Surrogate-model predictions

TiAl<sub>3</sub>(112) on 4H SiC(11-20) was studied in surrogate r2SCAN+rVV10 (remark: this method failed a lab check: work of separation), where its work of separation equals 3 J/m2.
VNi<sub>3</sub>(001) on SmRh(100) was studied in surrogate r2SCAN+rVV10, where its work of separation equals 4.8 J/m2.
Within surrogate r2SCAN+rVV10, CdAs<sub>2</sub>(110) on CuBSe<sub>2</sub>(110) is found to have a work of separation of 0.5 J/m2.
Within surrogate r2SCAN+rVV10, LaSeF(10-12) on tetragonal BaTiO<sub>3</sub>(110) is found to have a work of separation of 1.5 J/m2.
Within surrogate r2SCAN+rVV10, an Al(001) coating on TiO2-terminated BaTiO<sub>3</sub>(001) (remark: this method failed a lab check: a work of adhesion's change between two substrates) is found to have a work of separation of 1.4 J/m2.
Within surrogate r2SCAN+rVV10, FeB(001) on SrAg<sub>5</sub>(10-10) is found to have a work of separation of 2.1 J/m2.
Within surrogate r2SCAN+rVV10, an AgMg(110) coating on Sc<sub>2</sub>O<sub>3</sub>(110) (remark: this method failed a lab check: a work of adhesion's change between two substrates) is found to have a work of separation of 1.3 J/m2.
RuAl<sub>2</sub>(111) on CaCO<sub>3</sub>(0001) was studied in surrogate r2SCAN+rVV10, where its work of separation equals 0.8 J/m2.
a Hf(0001) coating on KBr(001) was studied in surrogate r2SCAN+rVV10 (remark: this method failed a lab check: a work of adhesion's change between two substrates), where its work of separation equals 0.5 J/m2.
Within surrogate r2SCAN+rVV10, NdPt<sub>2</sub>(110) on Ta<sub>6</sub>S(10-1) is found to have a work of separation of 3.7 J/m2.
a La(111) coating on Ta-terminated Ta<sub>2</sub>N(0001) was studied in surrogate r2SCAN+rVV10 (remark: this method has passed no lab check, and failed one on pairs that react), where its work of separation equals 3.2 J/m2.
Within surrogate r2SCAN+rVV10, Ru(10-10) on Ac<sub>2</sub>O<sub>3</sub>(0001) (remark: this method failed a lab check: work of separation) is found to have a work of separation of 2 J/m2.
Zr<sub>3</sub>Te(101) on YGa<sub>2</sub>(10-11) was studied in surrogate r2SCAN+rVV10, where its work of separation equals 2.3 J/m2.
Within surrogate r2SCAN+rVV10, LuMg(111) on Os(0001) is found to have a work of separation of 3.6 J/m2.
Within surrogate r2SCAN+rVV10, TiSb<sub>2</sub>(112) on ZnF<sub>2</sub>(101) (remark: this method failed a lab check: work of separation) is found to have a work of separation of 1.2 J/m2.
a Ca(111) coating on NiSi<sub>2</sub>(110) was studied in surrogate r2SCAN+rVV10 (remark: this method has passed no lab check, and failed one on pairs that react), where its work of separation equals 2.3 J/m2.
SiGe(110) on TlInS<sub>2</sub>(0001) was studied in surrogate r2SCAN+rVV10, where its work of separation equals 0.7 J/m2.
Within surrogate r2SCAN+rVV10, CoGe<sub>2</sub>(110) on LaLuO<sub>3</sub>(100) (remark: this method failed a lab check: work of separation) is found to have a work of separation of 1.6 J/m2.
WS<sub>2</sub>(0001) on NdScO<sub>3</sub>(100) was studied in surrogate r2SCAN+rVV10, where its work of separation equals 0.5 J/m2.
Mg<sub>2</sub>PN<sub>3</sub>(100) on As<sub>2</sub>SO<sub>6</sub>(001) was studied in surrogate r2SCAN+rVV10, where its work of separation equals 0.6 J/m2.
Within surrogate r2SCAN+rVV10, P4/mmm BaNb4O6(100) on I4/mmm TiAl3(001) is found to have a work of separation of 3 J/m2.
Within surrogate r2SCAN+rVV10, Ta<sub>2</sub>N(10-10) on LiPb(01-12) is found to have a work of separation of 2.2 J/m2.
a Co(0001) coating on C54-type TiSi<sub>2</sub>(010) was studied in surrogate r2SCAN+rVV10 (remark: this method has passed no lab check, and failed one on pairs that react), where its work of separation equals 3.8 J/m2.
Within surrogate r2SCAN+rVV10, a W(110) coating on SnO<sub>2</sub>(101) (remark: this method failed a lab check: a work of adhesion's change between two substrates) is found to have a work of separation of 3.8 J/m2.